formula	symmetry	system	theory	result
BiCo(VO$_4$)$_2$	No. 164	-	ML-r2SCAN+U shifted to the HSE06 gap	long-wavelength index of refraction 2.21
SrCaCdAs2	Cmc21	-	ML-HSE	predicted E$_g$^SOC 1.29 eV
Ni2IrGe	Pm	-	ML-r²SCAN	fraction of daylight transmitted by a 10-nm-thick film 19.8 %
Ba$_3$B$_2$Ge$_4$O$_{14}$	No. 150	300 K	ML-r²SCAN	percentage of lattice thermal conductivity from wave-like tunnelling 14.2
neptunium sulfide (NpS)	No. 225	-	ML-r²SCAN	imaginary part of the interband dielectric function at 1.5 eV 14.6
thallium mercury iodide (Tl$_4$HgI$_6$)	No. 128	-	ML-r2SCAN+rVV10	energy separation between the two highest valence bands 0.027 eV
strontium rhodium hydride (SrRhH$_5$)	No. 57	300 K	ML-r²SCAN	median group speed of heat-conducting phonon modes 2.35 km/s
CsVO(CrO$_4$)$_2$	No. 198	-	ML-r²SCAN	energy separation between the two highest valence bands 0.000 eV
TiCoNiSn intermetallic	No. 216	-	ML-r²SCAN	largest local spin moment inside an integration sphere 1.44 Bohr magnetons
Y$_4$Pt$_3$Zn intermetallic	No. 44	-	ML-r²SCAN	real part of the dielectric function at 633 nm -5.1
calcium antimonide (Ca$_3$Sb$_2$)	No. 206	-	ML-r²SCAN	Pugh's ductility index (B/G) 2.51
Cs3Tl2Re3Ag3F24	R3	-	ML-r²SCAN	E(VB) − E(VB−1) in the spin channel of the valence-band maximum 0.009 eV